Surrogate-model predictions

1. HfSiO4 in I41/amd, Ge on Hf's site next to Zr on Si's site: estimated HSE06 (remark: shallow levels aren't counted) transition level above valence band (0/-2) 4.84 eV
2. m-HfO2, defect pair of P replacing Hf and Ni replacing Hf: ML-HSE06 (remark: shallow levels aren't counted) transition level above valence band (-4/-6) 5.58 eV
3. tetragonal SrTiO3, defect pair of N replacing O and Ga replacing O: ML-HSE06 (remark: shallow levels aren't counted) transition level above valence band (+6/+4) 1.3 eV
4. alpha-quartz SiO2, defect pair of Te replacing O and Sn replacing Si: estimated HSE06 (remark: shallow levels aren't counted) transition level above valence band (+3/+2) 0.54 eV